crystal; space group; system; theory; remark; transition level above valence band (+1/0) [eV]
HfSrS3; Pnma, #62; In incorporated on the Hf sublattice (In_{Hf}); ML-HSE06 hybrid DFT; further charges may be stable; 0.39
InCu2BSe4; I-4, #82; Be incorporated on the B sublattice (Be_{B}); ML-r²SCAN with HSE06 band edges; further charges may be stable; 0.01
YSc3O6; P21/m; Zr on Sc's site; ML-r²SCAN with HSE06 band edges; further charges may be stable; 4.15
In2O5Te; Aem2, #39; Te antisite on the In site (Te_{In}); ML-HSE06 hybrid DFT; further charges may be stable; 3.09
Zn2V2O7; C2/c; Cr on V's site; ML-DD-RSH-CAM; further charges may be stable; 1.75
SrLi4P2; R-3m, #166; Si incorporated on the P sublattice (Si_{P}); ML-HSE06 hybrid DFT; further charges may be stable; 0.19
AgCd2GaS4; Pmn21; Si on Ga's site; ML-HSE06 hybrid DFT; further charges may be stable; 2.22
AgBiO2; Pbam; interstitial Bi; ML-r²SCAN with HSE06 band edges; further charges may be stable; 1.92
Zn3Mo2O9; P21/m; interstitial Zn; ML-r²SCAN with HSE06 band edges; further charges may be stable; 3.37
BaSiO3; Pm-3m, #221; O vacancy (V_{O}); ML-HSE06 hybrid DFT; further charges may be stable; 3.27
SiO2; P3221, #154; C incorporated on the Si sublattice (C_{Si}); ML-HSE06 hybrid DFT; further charges may be stable; 1.08
rock salt AlN; -; S incorporated on the N sublattice (S_{N}); ML-r²SCAN with HSE06 band edges; further charges may be stable; 5.65
SnMg2As2; P-3m1, #164; Al incorporated on the Mg sublattice (Al_{Mg}); ML-r²SCAN+rVV10 with HSE06 band edges; further charges may be stable; 0.58
Ag2VO6As; P-1, #2; Mo incorporated on the vanadium sublattice (Mo_{V}); ML-DD-RSH-CAM; further charges may be stable; 2.01
AuNa2Sb; Cmcm, #63; Ca incorporated on the Na sublattice (Ca_{Na}); ML-r²SCAN+rVV10 with HSE06 band edges; further charges may be stable; 0.67
ordered Ga0.25Al0.75N; Pm, #6; C incorporated on the N sublattice (C_{N}); ML-HSE06 hybrid DFT; further charges may be stable; 0.64